ML-HSE06 predicts that amorphous Si18.5La14.9Al2.9O63.7 (remark: a learned potential made the glass) has an estimated energy gap including band tails of 5.75 eV.
ML-HSE06 predicts that amorphous As45Ga14S41 (remark: a learned potential made the glass) has an estimated band gap excluding tail states of 2.04 eV.
ML-HSE06 predicts that amorphous AsSbTe (atomic ratio As:Sb:Te = 31:6:63) (remark: a learned potential made the glass) has an estimated band gap excluding tail states of 1.26 eV.
ML-r²SCAN+D3 gives amorphous GeSiTeSe (atomic ratio Ge:Si:Te:Se = 11:20:58:11) (remark: a learned potential made the glass) an estimated band gap excluding tail states of 1.21 eV.